* V2CrGaO6 (R3, No. 146): ML-r2SCAN+U mean electron effective mass 7.1 electron masses
* SiGe–amorphous La0.9Tm0.1O1.5 interface: ML-r2SCAN with hybrid band edges (remark: a learned potential made the glass; this method failed a lab check; 4f levels left out) electron barrier 2.18 eV
* Tl3TeHO5 (P4_2/mbc, No. 135): ML-r2SCAN meta-GGA predicted band gap 2.36 eV
* Nb3Ga2 on top of Si(100), with O segregated at the interface: ML-r2SCAN meta-GGA interface energy 0.07 J/m²
* Pt2Co3Nb (P4mm, No. 99): ML-r2SCAN meta-GGA formation energy -0.24 eV per atom
* C10H8Br2N2Zn (Cm): ML-r2SCAN+rVV10 (remark: without LO-TO splitting) highest zone-center phonon frequency 3259 cm⁻¹
* BiZnRuI (Pmma, No. 51), (001) facet: ML-r2SCAN+rVV10 ionization potential 4.76 eV
* CoAuSr4 (C2/m): ML-HSE06 hybrid DFT predicted band gap 0.00 eV
* TiO2(112) (I4_1/amd)/full-Heusler Co2FeAl(110) junction: ML-r2SCAN+rVV10 (remark: this method failed a lab check) work of separation 1.57 J/m²
* largely disordered Hf3Cu/amorphous HfSiO4 interface: ML-r2SCAN meta-GGA (remark: a learned potential made the glass; this method failed a lab check) effective work function 3.89 eV
* LiGeBa3As4 (Cm, No. 8): ML-r2SCAN+rVV10 predicted band gap 0.00 eV
* C6H12P6O2N8Cl6 (P-1): ML-r2SCAN+rVV10 predicted band gap 4.71 eV
* Zn2IrZr (P2_1/m, No. 11): ML-r2SCAN meta-GGA formation energy -0.57 eV per atom
* YMgPtAg (F-43m), (100) surface: ML-r2SCAN+rVV10 work function 3.90 eV
* Co2SeO3Cl2 (P2_1/m, No. 11): ML-r2SCAN+U (remark: without LO-TO splitting) highest zone-center phonon frequency 822 cm⁻¹
* BeSiAs2 (I-42d, No. 122): ML-r2SCAN meta-GGA (remark: without LO-TO splitting) highest zone-center phonon frequency 546 cm⁻¹
* GaB (P-3, No. 147), neutral boron-site vacancy, under boron-rich conditions: ML-r2SCAN meta-GGA formation energy 1.39 eV
* Co2SrLi2Te4 (R-3m, No. 166): ML-r2SCAN+rVV10 (remark: without LO-TO splitting) highest zone-center phonon frequency 330 cm⁻¹
* a-TiO2-SrO (34 mol% SrO, balance TiO2): ML-r2SCAN with HSE06's shift (remark: a learned potential made the glass; this method failed a lab check) predicted Tauc gap 4.39 eV
* V3TiPaCe2Cs3Se14 (C2/m, No. 12): ML-r2SCAN+rVV10 predicted band gap 0.00 eV
* Zr (P63/mmc), dilute Au solute: ML-r2SCAN meta-GGA heat of solution from its element -0.70 eV
* AlScCu2O4 (C2/c, No. 15): ML-r2SCAN meta-GGA shear modulus 61 GPa
* zinc metasilicate (C2/c, No. 15): ML-r2SCAN+U predicted band gap 4.20 eV
* Ru3LaSi2 (P6/mmm, No. 191): ML-r2SCAN meta-GGA mean linear thermal expansion at 300 K 8.0 ppm/K
* Al0.5625Ga0.4375As/GaAs on Ge(001): ML-HSE06 with spin–orbit coupling (remark: this method failed a lab check) hole barrier from the first layer into the second -0.33 eV
* TiSi2(001) (Fddd)/cubic PbSe(100) contact: ML-r2SCAN+rVV10 with HSE06 band edges (remark: this method failed a lab check) electron barrier -0.34 eV
* amorphous B72Er28 oxide: ML-r2SCAN+rVV10 (remark: a learned potential made the glass) formation energy -2.95 eV/atom
* ScInO3 (P6_3/mmc, No. 194), Sc_In + In_Sc antisite pair, charge: 0: ML-r2SCAN meta-GGA energy to exchange two nearby atoms 0.28 eV
* YGa2Ni3As6Pd6 (Cm, No. 8): ML-DFT (PBEsol) shear modulus 38.0 GPa
* CoHAsO4·H2O (R-3, No. 148): ML-r2SCAN+U hole mass 19.5 m_e
* Mo6In2YN9 (P-3, No. 147), (10-10) facet: ML-RPBE adsorption energy of H by RPBE -0.70 eV
* Mn5Pb3Ba3GeO18 (Cm, No. 8): ML-r2SCAN meta-GGA predicted band gap 0.59 eV